Surrogate-model predictions

ML-estimated r2SCAN+rVV10 gives a hexagonal YCu5(11-21)/tetragonal Fe2B(211) stack a work of separation of 3.24 J/m².